{"formula": "FrAgErCl5", "sg": "C2/c", "xc": "ML-r²SCAN+rVV10", "effective mass of electrons [m_0]": 0.54}
{"formula": "Sr2CaMg2MnGe2Se8", "sg": "P2/m", "xc": "ML-r²SCAN+rVV10", "effective mass of electrons [m_0]": 0.40}